{"compound": "orthorhombic Ag2SeO4 (011) on a cubic SrTiO3 (110) substrate", "method": "ML-r²SCAN+rVV10 with HSE06 band edges", "valence band step from the substrate to the film [eV]": -0.58}
{"compound": "non-crystalline ZnGaSnInOx (Zn:Ga:Sn:In = 63:14:12:11)", "method": "ML-r²SCAN", "remark": "a learned potential made the glass", "static k value": 13.6}
{"compound": "ordered TiAl0.6Ga0.4IrPd (001) surface", "space_group": "I-42m", "method": "ML-r²SCAN", "surface energy σ [J m⁻²]": 1.84}
{"compound": "non-crystalline Si-Ta-O-N (cation ratio Si:Ta = 81:19, N/(N+O) = 0.3)", "method": "ML-r²SCAN+rVV10", "remark": "a learned potential made the glass", "Young's modulus of elasticity [GPa]": 110}